Machine-learning estimates, not calculations

Crystal & Functional & Remark & Separation work [J m⁻²] \\
\hline
half-Heusler TmNiSb(110) grown on orthorhombic LaYO3(001) & surrogate r²SCAN+rVV10 & - & 2.01 \\
Cmcm VB(001) on Pnma ZrPtGe(101) & surrogate r²SCAN+rVV10 & - & 3.97 \\
cubic Laves phase HfMo2(110) grown on chalcopyrite AgAlTe2(110) & surrogate r²SCAN+rVV10 & this method failed a lab check: work of separation & 2.49 \\
rhombohedral Sr3P2O8(01-12) grown on α-Cr2O3(01-12) & surrogate r²SCAN+rVV10 & - & 0.89 \\
tetragonal Ba2Nb5O9(001) grown on hexagonal CaIn2P2(10-10) & surrogate r²SCAN+rVV10 & this method failed a lab check: work of separation & 0.65 \\
cubic CoSi(100) grown on hexagonal Nb4AlC3(0001) & surrogate r²SCAN+rVV10 & - & 4.39 \\
hexagonal TaSi2(10-10) grown on tetragonal YSi2(001) & surrogate r²SCAN+rVV10 & - & 2.81 \\
Fm-3m SrF2(110) on R-3m KErS2(10-14) & surrogate r²SCAN+rVV10 & - & 0.75 \\
tetragonal BaO2(001) grown on cubic SrSe(100) & surrogate r²SCAN+rVV10 & - & 0.45 \\
L12 ThRh3(110) grown on hexagonal MoS2(0001) & surrogate r²SCAN+rVV10 & this method failed a lab check: work of separation & 1.68 \\
L12 HfIr3(100) grown on cubic Laves phase ZrW2(110) & surrogate r²SCAN+rVV10 & - & 6.43 \\
bcc Nb(110) grown on hexagonal MoC(10-11) & surrogate r²SCAN+rVV10 & - & 4.75 \\
orthorhombic Bi2O2S(011) grown on hexagonal ZnS(10-10) & surrogate r²SCAN+rVV10 & - & 0.68 \\
antiperovskite Ti3InN(100) grown on trigonal Ta2C(0001) & surrogate r²SCAN+rVV10 & - & 4.16 \\
Pmc21 AlGaN2(100) [wurtzite (11-20)] on Pnma NdGaO3(100) & surrogate r²SCAN+rVV10 & - & 2.4 \\
tetragonal TaP(101) grown on rhombohedral Y2C(0001) & surrogate r²SCAN+rVV10 & - & 3.76 \\